* amorphous As22Sb16Se52S10: ML-HSE06 hybrid DFT (remark: a learned potential made the glass) predicted bandgap energy with band tails omitted 2.03 eV
* film of In₂Si₂O₇(010) on SnO₂(101), lattice match 2: ML-r2SCAN+rVV10 with HSE06 band edges valence band offset ΔEv (positive if lower in SnO₂) -0.05 eV
* technetium in copper at 900 K: ML-r2SCAN meta-GGA grain boundary segregation free energy -0.29 eV
* Na(110) coating on NbB(010): ML-r2SCAN+rVV10 (remark: this method failed a lab check) interface separation energy 1.20 J/m²
* (011̄3) antimony telluride surface (space group P3̄m1), from the bulk band edges: ML-HSE06 hybrid DFT valence band maximum below the vacuum level 4.69 eV
* C₂Cl₆NaO₂ (space group C2/m): ML-r2SCAN+U+rVV10 (remark: without LO-TO splitting) highest Γ-point phonon frequency 1302 cm-1
* amorphous Si50Al24Mg14Zr12 oxynitride with 50% N: ML-r2SCAN+rVV10 (remark: a learned potential made the glass) energy of formation ΔEf -2.12 eV atom⁻¹
* Si(110)/AuIn₂ interface: ML-r2SCAN with HSE06 band edges (remark: this method failed a lab check) Schottky barrier height for electrons 0.70 eV
* Al₀.₁₈₇₅Ga₀.₈₁₂₅As₀.₀₆₂₅P₀.₉₃₇₅/AlAs heterojunction (substrate: AlP(001)): ML-HSE06 with spin–orbit coupling (remark: this method failed a lab check) conduction band offset ΔEc (positive if lower in Al₀.₁₈₇₅Ga₀.₈₁₂₅As₀.₀₆₂₅P₀.₉₃₇₅) -0.38 eV
* a-ITZO (Zn:In:Sn = 47:31:22): ML-r2SCAN meta-GGA (remark: a learned potential made the glass) static dielectric constant ε0 15.0
* strontium chloride (space group Pnnm), at T = 300 K: ML-r2SCAN+rVV10 monoisotopic lattice thermal conductivity 1.67 W/m·K
* a-Se-Ge-As-Si (24 at.% Ge, 21 at.% As and 21 at.% Si, balance Se): an ML model of a learned potential dens. 4.08 g/cm3
* a-ZnSiON (32.7 at.% Zn, 14 at.% Si, 38.4 at.% O and 14.9 at.% N): ML-r2SCAN+rVV10 (remark: a learned potential made the glass) modulus of elasticity 104 GPa
* niobium oxide arsenate (space group Ama2), neutral Vac_O defect, O-rich conditions: ML-r2SCAN meta-GGA formation energy E_f 1.82 eV
* O₁₂Sc₆W (space group R3̄), Hᵢ defect: ML-HSE06 hybrid DFT (remark: further charges may be stable) E(+/0) - E_VBM 3.74 eV
* (100) FeC₆H₂O₄Cl₂·2H₂O surface (space group P1̄), from the bulk band edges: ML-r2SCAN+rVV10 valence band maximum below the vacuum level 5.03 eV
* film of ZnSe(100) on WSe₂(0001): ML-r2SCAN+rVV10 with HSE06 band edges valence band offset ΔEv (positive if lower in WSe₂) -0.01 eV
* Al(100) on top of SnO₂(110): ML-r2SCAN+rVV10 with HSE06 band edges (remark: this method failed a lab check) Schottky barrier height for electrons -0.46 eV
* mercuric sulfate (space group Pmn2₁), Sᵢ defect, under the most favorable growth conditions for the defect: ML-r2SCAN with HSE06 band edges (remark: further charges may be stable) E_form (EF at midgap) 3.09 eV
* (100) O₅Sc₄Se surface (space group C2/m), from the bulk band edges: ML-HSE06 hybrid DFT valence band maximum below the vacuum level 5.56 eV
* kiddcreekite (Cu₆S₈SnW), Ni_Cu defect, under the most favorable growth conditions for the defect: ML-r2SCAN with HSE06 band edges (remark: further charges may be stable) E_form (EF at midgap) 0.46 eV
* two-layer Si₂Te₅ slab: ML-r2SCAN+rVV10 (remark: this method failed a lab check) separation energy per unit area 0.282 J/m²
* GeO₆ThZr (space group C222₁): ML-r2SCAN meta-GGA predicted energy band gap 4.47 eV
* a-As-Al-S-Te (9 at.% Al, 5 at.% S and 2 at.% Te, balance As): an ML model of a learned potential dens. 4.42 g/cm3
* AlGaN₂(101̄0)/PdSi interface: ML-r2SCAN with HSE06 band edges (remark: this method failed a lab check) Schottky barrier height for electrons 1.64 eV
* Al₂F₉In (space group P321): ML-HSE06 hybrid DFT predicted energy band gap 7.97 eV
* a-Te-Se-Sb (28 at.% Se and 21 at.% Sb, balance Te): ML-r2SCAN+D3 (remark: a learned potential made the glass) per-atom formation energy -0.01 eV atom⁻¹
* Cmcm SrSn(010) on Fm-3m NaI(100): ML-r2SCAN+rVV10 with HSE06 band edges (remark: this method failed a lab check) Schottky barrier height for electrons 0.52 eV
* LaOBr(001)/Te(101̄0) interface: ML-r2SCAN+rVV10 (remark: this method failed a lab check) work of separation per unit area 0.20 J/m²
* P63mc GaN(10-10) on P-421m BaSe3(001): ML-r2SCAN+rVV10 with HSE06 band edges valence band offset ΔEv (positive if lower in BaSe₃) -0.52 eV
* (111) BaCaIn₄Pd₂ surface (space group Amm2): ML-r2SCAN meta-GGA work function Φ 3.31 eV
* ZnO(0001̄)/RhBi interface: ML-r2SCAN with HSE06 band edges (remark: this method failed a lab check) Schottky barrier height for electrons 0.88 eV